Si₁₋ₓGeₓ (x = 0.4375)/In₀.₀₆₂₅Al₀.₃₇₅Ga₀.₅₆₂₅As₀.₁₂₅P₀.₈₇₅ on a (110) GaAs₀.₂₅P₀.₇₅ substrate by ML-HSE06+SOC (remark: this method failed a lab check) → VBM of Si₀.₅₆₂₅Ge₀.₄₃₇₅ relative to In₀.₀₆₂₅Al₀.₃₇₅Ga₀.₅₆₂₅As₀.₁₂₅P₀.₈₇₅ 0.80 eV